Rough figures, taken from calculations and perturbed at random

- 4H-SiC, S on C's site next to S on C's site: approximate HSE06 (remark: S_C–S_C(+4) may not be converged) energy gain upon S_C(+2) + S_C(+2) → S_C–S_C(+4) -2.09 eV
- ZnTe [F-43m], empty Zn lattice site with the Zn vacancy as its nearest neighbour: approximate HSE06 (remark: v_Zn–v_Zn can rearrange into a lower defect) binding energy associated with v_Zn(-2) + v_Zn(-1) → v_Zn–v_Zn(-3) -0.11 eV
- wurtzite GaN, B_Ga substitution next to a C_N substitution: approximate HSE06 E_B (neutral) 0.51 eV
- monoclinic HfO2, Ta at a site normally held by Hf in the first coordination shell of Lu on the Hf sublattice: approximate HSE06 binding energy of the complex formed via Lu_Hf(0) + Ta_Hf(+1) → Lu_Hf–Ta_Hf(+1) 0.11 eV
- quartz (SiO2) [P3221], substitutional phosphorus on the silicon sublattice beside nitrogen on the oxygen site: approximate HSE06 binding energy for all-neutral constituents 4.83 eV
- silicon, F_i interstitial beside Pt substituting for Si: approximate HSE06 binding energy (attraction positive) for Pt_Si(0) + F_i(-1) → Pt_Si–F_i(-1) 1.2 eV
- monoclinic ZrO2, F on the O sublattice and substitutional Sr on the Zr site side by side: approximate HSE06 pair binding energy (F_O(+1) + Sr_Zr(-2) → F_O–Sr_Zr(-1)) 1.1 eV
- β-Si3N4 [P63/m], magnesium atom occupying a silicon site paired with a silicon atom occupying a nitrogen site: approximate HSE06 binding energy (positive if they attract) (Mg_Si(-2) + Si_N(+1) → Mg_Si–Si_N(-1)) 0.65 eV
- HfZrO4 [Pc], Y_Hf-Y_Zr complex, an ordered alloy: approximate HSE06 (remark: the host may rearrange around Y_Hf–Y_Zr(+1); the host may rearrange around Y_Hf(+1)) binding energy (positive if they attract) (Y_Hf(+1) + Y_Zr(0) → Y_Hf–Y_Zr(+1)) 0.65 eV
- β-Ga2O3, Sn atom occupying a Ga site beside S in place of one O atom: approximate HSE06 energy gain upon S_O(0) + Sn_Ga(+1) → S_O–Sn_Ga(+1) 0.34 eV
- alpha-Al2O3 [R-3c], nearest-neighbour pair of O at an interstitial site and substitutional Cl on the O site: approximate HSE06 binding energy (positive if they attract) (Cl_O(+1) + O_i(+1) → Cl_O–O_i(+2)) 0.29 eV
- zinc-blende BAs, Be on the B sublattice directly beside the C-on-As substitution: approximate HSE06 (remark: Be_B–C_As(0) may not be converged) E_B (neutral) 0.44 eV